Estimates from a network trained on simulations

Crystal & Functional & Remark & Predicted Tauc band gap [eV] \\
\hline
zirconium hafnium oxide glass (Zr0.96Hf0.04O2) & ML-r2SCAN with HSE06's shift & a learned potential made the glass; this method failed a lab check & 5.04 \\
La0.95Ti0.05Ox glass & ML-r2SCAN with HSE06's shift & a learned potential made the glass; this method failed a lab check & 4.76 \\
Hf0.41Se0.3Te0.18Sb0.11 glass & ML-r2SCAN with HSE06's shift & a learned potential made the glass; this method failed a lab check & 1.86 \\
Hf0.44La0.36Si0.15Ba0.05O1.77 glass & ML-r2SCAN with HSE06's shift & a learned potential made the glass; this method failed a lab check & 5.63 \\
Hf0.79La0.12Ti0.09Ox glass & ML-r2SCAN with HSE06's shift & a learned potential made the glass; this method failed a lab check & 4.53 \\
Te0.69Si0.27Al0.04O1.98 glass & ML-r2SCAN with HSE06's shift & a learned potential made the glass; this method failed a lab check & 3.70 \\
P0.45Te0.37Zr0.18 glass & ML-r2SCAN with HSE06's shift & a learned potential made the glass; this method failed a lab check & 0.93 \\
Al0.69Si0.26Nb0.05O1.68 glass & ML-r2SCAN with HSE06's shift & a learned potential made the glass; this method failed a lab check & 4.75 \\
aluminum yttrium oxynitride glass (Al0.96Y0.04O0.6N0.6) & ML-r2SCAN with HSE06's shift & a learned potential made the glass; this method failed a lab check & 4.19 \\
silicon boron lead oxynitride glass (Si0.63B0.29Pb0.08O0.484N0.861) & ML-r2SCAN with HSE06's shift & a learned potential made the glass; this method failed a lab check & 4.17 \\
zirconium strontium calcium oxynitride glass (Zr0.69Sr0.21Ca0.1O1.403N0.191) & ML-r2SCAN with HSE06's shift & a learned potential made the glass; this method failed a lab check & 3.98 \\
Si0.52Al0.24B0.17P0.07O1.83 glass & ML-r2SCAN with HSE06's shift & a learned potential made the glass; this method failed a lab check & 7.19 \\
amorphous Ni51Ge26Y12Ga11 oxide & ML-r2SCAN with HSE06's shift & a learned potential made the glass; this method failed a lab check & 4.11 \\
amorphous Bi42In41Hf17 oxide & ML-r2SCAN with HSE06's shift & a learned potential made the glass; this method failed a lab check & 3.31 \\
hafnium boron oxynitride glass (Hf0.74B0.26O1.407N0.309) & ML-r2SCAN with HSE06's shift & a learned potential made the glass; this method failed a lab check & 4.27 \\
hafnium silicon zirconium oxynitride glass (Hf0.44Si0.31Zr0.25O0.839N0.774) & ML-r2SCAN with HSE06's shift & a learned potential made the glass; this method failed a lab check & 3.48 \\
amorphous Pd65La35 oxide & ML-r2SCAN with HSE06's shift & a learned potential made the glass; this method failed a lab check & 3.35 \\
amorphous Si81Rb13Zr6 oxide & ML-r2SCAN with HSE06's shift & a learned potential made the glass; this method failed a lab check & 6.11 \\
Si0.65Mg0.35O1.65 glass & ML-r2SCAN with HSE06's shift & a learned potential made the glass; this method failed a lab check & 6.18 \\
silicon strontium oxynitride glass (Si0.65Sr0.35O0.757N0.595) & ML-r2SCAN with HSE06's shift & a learned potential made the glass; this method failed a lab check & 4.76 \\
amorphous Ti51Nb40B9 oxynitride with 51% N & ML-r2SCAN with HSE06's shift & a learned potential made the glass; this method failed a lab check & 2.91 \\
silicon aluminum oxynitride glass (Si0.6Al0.4O0.881N0.612) & ML-r2SCAN with HSE06's shift & a learned potential made the glass; this method failed a lab check & 5.27 \\
Ta0.61Se0.39 glass & ML-r2SCAN with HSE06's shift & a learned potential made the glass; this method failed a lab check & 2.46 \\
Si0.51Al0.39Zr0.1O1.8 glass & ML-r2SCAN with HSE06's shift & a learned potential made the glass; this method failed a lab check & 5.78 \\